Crystal  Space group  Case  Functional  Result
Ge1 Nb1 Os4 Ta2 (101)  P4/mmm  -  ML-DFT (r2SCAN)  vacuum work function 4.54 eV
Cs1 K2 Li9 Nb12 O24  P-31m  -  ML-DFT (r2SCAN)  modulus of rigidity (G) 91 GPa
Ca1 Ga7 O9  P4/mmm  O vacancy diffusion, path: the easiest  ML-r²SCAN on a learned potential's paths  migration energy 0.93 eV
SbC8O4F4·4H2O  P21/m  -  ML-r²SCAN+rVV10  me* 7.2 m0